Y3NbO7 [Cmcm]
functional: ML-r2SCAN
effective mass of holes: 1.68 m_e

NbAg3Te4 [#215]
functional: ML-r²SCAN+rVV10
effective mass of holes: 0.53 m_e

BaCaGeI6 [Pc]
functional: ML-r²SCAN+rVV10
effective mass of holes: 2.41 m_e

CsGeOF3 [#14]
functional: ML-r2SCAN
effective mass of holes: 12.8 m_e

C6H22N2O6P2 [P21/c]
functional: ML-r²SCAN+rVV10
effective mass of holes: 15.0 m_e

GaKAs4 [#62]
functional: ML-r2SCAN
effective mass of holes: 0.50 m_e

double perovskite MnNiTl2O6
functional: ML-r²SCAN+U, averaged at 300 K
direction-averaged hole mass: 1.42 m_e

C20H36N4O10 [P-1]
functional: ML-r2SCAN
effective mass of holes: 10.8 m_e

FeMg13Lu4O20 [#20]
functional: ML-r2SCAN
effective mass of holes: 38 m_e

C4H6ZnO5 [#33]
functional: ML-r²SCAN+U+rVV10
effective mass of holes: 8.3 m_e

SrGeLiO5 [#15]
functional: ML-r²SCAN+U
effective mass of holes: 4.6 m_e

ZrSr4Ge3O12 [#229]
functional: ML-r2SCAN
effective mass of holes: 2.03 m_e

PtCs2I2Br2 [#25]
functional: ML-r²SCAN+rVV10
effective mass of holes: 4.4 m_e

KNa2BiO4 [P2/c]
functional: ML-r²SCAN+rVV10
effective mass of holes: 6.9 m_e

K2NiAt2F2 [C2/m]
functional: ML-r²SCAN+U
effective mass of holes: 1.22 m_e

VTa2Ba3O9 [#164]
functional: ML-r²SCAN+U
effective mass of holes: 2.72 m_e